Rough figures, taken from calculations and perturbed at random

α-Al2O3, Ge occupying one Al site and Cl occupying one O site side by side | approximate HSE06 | 0/-1 ionization level above the VBM: 6.58 eV
β-Ga2O3 (C2/m), O interstitial and the O interstitial on neighbouring sites | approximate HSE06 | 0/-2 charge-state transition energy above the VBM: 3 eV
4H-SiC, Ti_Si-V_C complex | approximate HSE06 | binding energy (positive if they attract) (Ti_Si(0) + v_C(-2) → Ti_Si–v_C(-2)): 3.41 eV
m-HfO2, first-neighbour pair formed by one N atom in an interstitial position and a single Si atom replacing Hf | approximate HSE06 | transition level above valence band (+1/-1): 2.23 eV
diamond cubic Si (Fd-3m), complex of substitutional Au on the Si site and substitutional In on the Si site at nearest-neighbour separation | approximate HSE06 | energy released by the reaction Au_Si(+1) + In_Si(-1) → Au_Si–In_Si(0): 1.55 eV
monoclinic ZrO2 (P21/c), complex of a La_Zr substitution and Ti in place of one Zr atom | approximate HSE06 | fixed-charge binding energy (q = -2): -0.3 eV
alpha-quartz SiO2, first-neighbour pair formed by interstitial H and Mg occupying one Si site | approximate HSE06 (remark: the host may rearrange around Mg_Si–H_i(+1); the host may rearrange around Mg_Si(0)) | charge-conserving binding energy for Mg_Si(0) + H_i(+1) → Mg_Si–H_i(+1): 1.39 eV
Hf0.5Zr0.5O2 in hafnia's polar orthorhombic form, with Hf and Zr in alternate (001) planes, substitutional yttrium on the hafnium sublattice beside strontium at a hafnium site | approximate HSE06 | equilibrium binding energy at the conduction band's bottom: -0.59 eV
wurtzite AlN, extra, interstitial H atom paired with a H atom at an interstitial site | approximate HSE06 | 0/-2 ionization level above the VBM: 4.58 eV